Estimated by a model fitted to DFT

Task: estimate the ML-HSE06 result for the nearest-neighbour configuration of Sn on the Hf sublattice and the N_i defect in monoclinic HfO2.
Answer: binding energy for E_F pinned at mid-gap 0.22 eV

Task: estimate the ML-predicted HSE06 result for C on O's site next to interstitial H in θ-Al2O3.
Answer: binding energy of the pair in charge state -1 2.78 eV